* La₂WO₆ (#121): ML-r²SCAN hole effective mass along the c axis 5.3 m0